# Surrogate-model predictions (not calculations)

When amorphous W75Al25 oxide is calculated with ML-r2SCAN with HSE06's shift (remark: a learned potential made the glass; this method failed a lab check), the estimated Tauc gap energy E_T is 4.17 eV.